Calculated results with some random noise added

crystal	space group	case	theory	remark	result
InP	-	Co interstitial carrying total charge +1, zinc-blende, unpaired electrons: 2	approximate r2SCAN	The search reached its limit of time before it had tried every likely hop, so a lower path is likelier than usual	kinetic barrier to long-range diffusion (in all three dimensions) 0.29 eV
cubic BN	-	Cr_int carrying total charge +2, unpaired electrons: 2	approximate r2SCAN	-	rate-limiting migration barrier (in all three dimensions) 2.23 eV
Cu2O	Pn-3m	migration of interstitial cobalt, cuprite, charge +1, unpaired electrons: 2	approximate r2SCAN	The search reached its limit of time before it had tried every likely hop, so a lower path is likelier than usual	long-range migration barrier (in all three dimensions) 0.22 eV
Y2O3	Ia-3	H interstitial with charge -1, bixbyite	approximate r2SCAN	The lowest form's or the saddle's largest moves, in the smaller cell and then in HSE06, add up to over 0.8 Å, so HSE06's value is less sure	activation energy for migration (in all three dimensions) 2.07 eV
BeO	-	Ru interstitial carrying total charge +2, wurtzite	approximate r2SCAN	-	migration barrier (in all three dimensions) 2.76 eV
SiC	P63mc	O in interstitial configuration with charge -2, 4H	approximate r2SCAN	-	migration barrier (within the (0 0 1) plane) 3.16 eV
anatase TiO2	-	Ge on interstitial sites with charge +4	approximate HSE06	-	migration barrier (in all three dimensions) 1.58 eV
GeO2	-	F_O–V_O complex with charge +1, rutile	approximate r2SCAN	-	migration barrier (in all three dimensions) 3.24 eV